{"formula": "Ag5FeZn4", "sg": "P4/mmm, tetragonal", "xc": "ML-r²SCAN", "predicted energy gap [eV]": 0.00}